Predictions of a model fitted to DFT for materials that may not exist:

When CuZnP2 (P4/mmm) is calculated with ML-r2SCAN, the hyperbolic bandwidth is 0.001 eV.
We ran ML-r2SCAN on BaSiGa2Sn (Imm2) and found that its hyperbolic bandwidth is 0.095 eV.
When Ni6RhAu (Pmma) is calculated with ML-r2SCAN, the hyperbolic bandwidth is 0.000 eV.
When La4Ga4AgAu6 (Immm) is calculated with ML-r2SCAN, the hyperbolic bandwidth is 0.000 eV.
When Mn2SbGe (P2_1/m) is calculated with ML-r2SCAN, the hyperbolic bandwidth is 0.000 eV.
When MgLa2Ru (P21/m) is calculated with ML-r2SCAN, the hyperbolic bandwidth is 0.000 eV.
When ScZr2W (I4/mmm) is calculated with ML-r2SCAN, the hyperbolic bandwidth is 0.000 eV.
When Cu6GaZn (Pmm2) is calculated with ML-r2SCAN, the hyperbolic bandwidth is 0.000 eV.